# Output of a DFT surrogate for possibly hypothetical materials (not first-principles results)

ML-r2SCAN meta-GGA run on a-Si29.3Te4O66.7 (remark: a learned potential made the glass) finished: static dielectric constant = 4.59
ML-r2SCAN meta-GGA run on a-Ta19.3Si7.8Ti3O69.9 (remark: a learned potential made the glass) finished: static dielectric constant = 13.4
ML-r2SCAN meta-GGA run on a-SiSbTeS (atomic ratio Si:Sb:Te:S = 33:17:34:16) (remark: a learned potential made the glass) finished: static dielectric constant = 13.5
ML-r2SCAN meta-GGA run on a-Al23.2Nb7Ta4.9O64.8 (remark: a learned potential made the glass) finished: static dielectric constant = 12.5
ML-r2SCAN meta-GGA run on a-Si21.7Y9.6Ta3.1O65.6 (remark: a learned potential made the glass) finished: static dielectric constant = 8.2
ML-r2SCAN meta-GGA run on a-Bi24.9Ge5.4B5Si3.1O61.7 (remark: a learned potential made the glass) finished: static dielectric constant = 20.1
ML-r2SCAN meta-GGA run on a-GeAsSbSe (atomic ratio Ge:As:Sb:Se = 11:12:12:65) (remark: a learned potential made the glass) finished: static dielectric constant = 12.5
ML-r2SCAN meta-GGA run on amorphous Si84Hf16 oxide (remark: a learned potential made the glass) finished: static dielectric constant = 4.96
ML-r2SCAN meta-GGA run on amorphous Y56Al21Nb16Zr7 oxide (remark: a learned potential made the glass) finished: static dielectric constant = 18.5
ML-r2SCAN meta-GGA run on a-Hf18.5Al9.1Zr7.3O65.2 (remark: a learned potential made the glass) finished: static dielectric constant = 17.7
ML-r2SCAN meta-GGA run on amorphous Zn85Zr8Mg7 oxide (remark: a learned potential made the glass) finished: static dielectric constant = 13.3
ML-r2SCAN meta-GGA run on a-ZrSe (atomic ratio Zr:Se = 7:93) (remark: a learned potential made the glass) finished: static dielectric constant = 9.4
ML-r2SCAN meta-GGA run on a-Ti15.6Pb11.1Si10.4O63 (remark: a learned potential made the glass) finished: static dielectric constant = 17.3
ML-r2SCAN meta-GGA run on amorphous As37Se30Te33 (remark: a learned potential made the glass) finished: static dielectric constant = 18.3
ML-r2SCAN meta-GGA run on InZr metallic glass (atomic ratio In:Zr = 88:12, mass density 2.250 g cm⁻³) (remark: a learned potential made the glass) finished: static dielectric constant = 20.6
ML-r2SCAN meta-GGA run on a-Al16.2Sn14.8Ge5O64 (remark: a learned potential made the glass) finished: static dielectric constant = 11.4
ML-r2SCAN meta-GGA run on a-In18.9Zn15.1Ga9O57 (remark: a learned potential made the glass) finished: static dielectric constant = 14.3
ML-r2SCAN meta-GGA run on a-In17W8.7Zr7.7O66.7 (remark: a learned potential made the glass) finished: static dielectric constant = 17.0
ML-r2SCAN meta-GGA run on a-Ta25.5Ti2.3Ga1.5O70.7 (remark: a learned potential made the glass) finished: static dielectric constant = 18.8
ML-r2SCAN meta-GGA run on amorphous La22Sn21Te31Se26 (remark: a learned potential made the glass) finished: static dielectric constant = 31.4
ML-r2SCAN meta-GGA run on a-Si–Zr–O–N (31.6 at.% Si, 4.3 at.% Zr, 48.7 at.% O and 15.4 at.% N) (remark: a learned potential made the glass) finished: static dielectric constant = 6.07
ML-r2SCAN meta-GGA run on a-Al26.8Mg12.8B3O57.4 (remark: a learned potential made the glass) finished: static dielectric constant = 8.4
ML-r2SCAN meta-GGA run on a-Si–B–O–N (31.4 at.% Si, 5.1 at.% B, 49.5 at.% O and 14 at.% N) (remark: a learned potential made the glass) finished: static dielectric constant = 4.47
ML-r2SCAN meta-GGA run on a-Al29.9Si5.2Ca4.8O60.1 (remark: a learned potential made the glass) finished: static dielectric constant = 8.3